junction between PbHf0.25Sn0.75O3 and K0.5Na0.5NbO3, (001) orientation, at the in-plane lattice constant of SrTiO3 by an ML model of a dielectric-dependent hybrid + spin-orbit coupling (remark: this method failed a lab check) -> electron barrier from the first layer into the second -0.93 eV
amorphous 65.4SiO2·25.8B2O3·8.8TiO2 by ML-r2SCAN+rVV10 (remark: a learned potential made the glass) -> density 2.15 g/cm³
orthorhombic As7IrLa16S5Se3 (100) (space group Imma, orthorhombic) by ML-r2SCAN+rVV10 -> surface energy 0.78 J/m2
NaBr(100)/KPrS2(10-14) stack by ML-r2SCAN+rVV10 (remark: this method failed a lab check) -> work of separation 0.47 J/m²
cubic Co4FeSc (space group F-43m, cubic) by ML-r2SCAN, quasi-harmonic to first order -> mean linear thermal expansion at 300 K by r2SCAN 11.8 10⁻⁶/K
rhombohedral Ge64Ni (space group R-3m, rhombohedral) by ML-HSEsol -> estimated band gap 0.52 eV
monoclinic Co4Ge6Mn (10-1) (space group C2, monoclinic) by ML-r2SCAN -> surface energy 1.30 J/m2
rhombohedral AlCdSSb (space group R3m, rhombohedral), Co substituting for Al, defect formation energy minimized over growth conditions by ML-r2SCAN+rVV10 with HSE06 band edges (remark: further charges may be stable) -> formation energy with Fermi level in mid gap 2.30 eV
orthorhombic barium zirconium selenide (space group Pnma, orthorhombic) by ML-DD-RSH-CAM with spin-orbit coupling -> estimated band gap 1.03 eV
I41md TaAs(001) on P3221 SiO2(10-11), fit 2 by ML-r2SCAN+rVV10 with HSE06 band edges (remark: this method failed a lab check) -> electron barrier 2.72 eV
monoclinic stannic sulfide (space group P21/c, monoclinic), Al substituting for Sn by ML-HSE06 (remark: further charges may be stable) -> transition level above valence band (+1/0) 0.57 eV
Y2TiCoRh (space group R3m), neutral Co vacancy, Co-rich by ML-r2SCAN -> formation energy 1.12 eV
amorphous Si64La36 oxide by ML-r2SCAN+rVV10 (remark: a learned potential made the glass) -> formation energy -3.30 eV/atom
tetragonal AgSe4Sn5 (space group I4/mmm, tetragonal) by ML-r2SCAN+rVV10 -> estimated band gap 0.00 eV
monoclinic Mo4O15Y2 (011) (space group P21/c, monoclinic), from the bulk band edges by ML-HSE06 -> ionization energy 9.15 eV
Bi6HfO8(PO4)2 (space group C2), Se on Bi's site by ML-r2SCAN with HSE06 band edges (remark: further charges may be stable) -> transition level above valence band (+1/0) 2.52 eV